| Crystal | Space group | System | Theory | Remark | Result |
|---|---|---|---|---|---|
| Ge(111) with a PdSb2 overlayer | - | - | ML-r2SCAN with HSE06 band edges | this method failed a lab check | electron Schottky barrier 0.70 eV |
| Sc2S3 | P21/m | (011) surface | ML-r2SCAN+rVV10 | - | IP 6.61 eV |
| glassy Ta–Ni–Co–P (19 at.% Ta, 11 at.% Ni, 6 at.% Co and 64 at.% P) | - | - | ML-DFT-r2SCAN | a learned potential made the glass | formation energy per atom (E_form) -0.38 eV per atom |
| glassy PTaTiOx (P:Ta:Ti = 47:28:25) | - | - | ML-DFT-r2SCAN | a learned potential made the glass | DC dielectric constant 12.3 |
| Cd2FeTaO6 | P2_1/c | - | ML-GW (G₀W₀@r2SCAN) | - | predicted E_g 2.98 eV |
| Ba2ZnO3(001)/Si3Ge(110) [diamond structure (100)] junction | - | - | ML-r2SCAN+rVV10 with HSE06 band edges | - | band offset VBM(Ba2ZnO3) − VBM(Si3Ge) -3.11 eV |
| MgCu7C12Se8 | I-4m2 | - | ML-DFT-r2SCAN | - | plasma frequency 2.52 eV |
| glassy YZrNbOx (Y:Zr:Nb = 52:44:4) | - | - | ML-DFT-r2SCAN | a learned potential made the glass | DC dielectric constant 21.4 |
| ordered Ga0.5Al0.5N | Pmc2_1 | iron-on-gallium substitution | ML-DFT-HSE06 | further charges may be stable | trap level E_t − E_v (0/-) 3.22 eV |
| Zr3Ni2 | P4/mbm | - | ML-DFT-r2SCAN | without LO-TO splitting | maximum zone-center phonon frequency (no LO-TO splitting) 227 cm-1 |
| MgZn4Pd2 | P-1 | - | ML-DFT-r2SCAN | - | bulk modulus B_0 108 GPa |
| amorphous SiO2/HfO2 with a mixed-oxide dipole layer (75% U, 25% Ta) | - | - | ML-DFT-r2SCAN | a learned potential made the glass; this method failed a lab check; the HfO2 is largely crystalline | threshold voltage shift ΔV_th -0.260 V |